crystal  space group  theory  average longitudinal optical (LO) phonon energy [meV]
KNaW₂O₇  R32, No. 155  ML-DFT-r2SCAN  60.4
GeMoWO₇  P6₃cm, No. 185  ML-DFT-r2SCAN  71.9
KCrO₃F  P2₁/c, No. 14  ML-DFT-r2SCAN  29.0
MgCH₂  I-4, No. 82  ML-DFT-r2SCAN  57.0
CdYGaO₄  Imma, No. 74  ML-DFT-r2SCAN  65.6
Bi₂Sc₄O₉  P1, No. 1  ML-DFT-r2SCAN  63.9
Ba2HBrCl2  P32  ML-DFT-r2SCAN  31.0
Mg₂AlGaO₅  Imma, No. 74  ML-DFT-r2SCAN  87.0
ScBeGaMo₃O₉  P-1, No. 2  ML-DFT-r2SCAN  70.7
Sr₃Te₂O₉  P6₃/mmc, No. 194  ML-DFT-r2SCAN  43.6
AgMg₂AlTe₄  I-42m, No. 121  ML-r²SCAN+rVV10 and r²SCAN  32.9
BiTaO₄  P-1, No. 2  ML-DFT-r2SCAN  66.2
Li₂SrGeS₄  I-42m, No. 121  ML-DFT-r2SCAN  36.5
RbRa(NO₂)₃  R3, No. 146  ML-DFT-r2SCAN  22.5
SrMg₂Sn₂O₇  I4/mmm, No. 139  ML-DFT-r2SCAN  54.9
Y₂Se₂S  Cmc2₁, No. 36  ML-r²SCAN+rVV10 and r²SCAN  29.8
SrHfGe₂O₇  C2, No. 5  ML-DFT-r2SCAN  56.7
SrGa₂O(BO₃)₂  R-3c, No. 167  ML-DFT-r2SCAN  50.0
perovskite TmGaO₃  -  ML-DFT-r2SCAN  69.0
ZrGe₂F₈  C2/m, No. 12  ML-r²SCAN+rVV10 and r²SCAN  48.1
RbSc₂CuS₄  C2/c, No. 15  ML-DFT-r2SCAN  36.6
ordered In₀.₂Al₀.₈Sb  Imm2, No. 44  ML-r²SCAN+rVV10 and r²SCAN  32.8
C₄H₆O₆  P-1, No. 2  ML-DFT-r2SCAN  71.8
GaAlTeO₆  P-31c, No. 163  ML-DFT-r2SCAN  79.4
Cs3GeTeS3  P4/mmm  ML-r²SCAN+rVV10 and r²SCAN  16.9
CaGe₂N₂  R-3m, No. 166  ML-r²SCAN+rVV10 and r²SCAN  61.8
BaAlON  Pca2₁, No. 29  ML-DFT-r2SCAN  46.9
La₂Se₂O  Cmc2₁, No. 36  ML-r²SCAN+rVV10 and r²SCAN  32.5
Ca₇Bi₂S₁₀  P-1, No. 2  ML-r²SCAN+rVV10 and r²SCAN  32.9
Ga2S3  Cmc21  ML-r²SCAN+rVV10 and r²SCAN  37.5
ScGe₄Bi₇S₂₀  Pm, No. 6  ML-r²SCAN+rVV10 and r²SCAN  23.6
Na2LiVN2O9  P1  ML-DFT-r2SCAN  44.9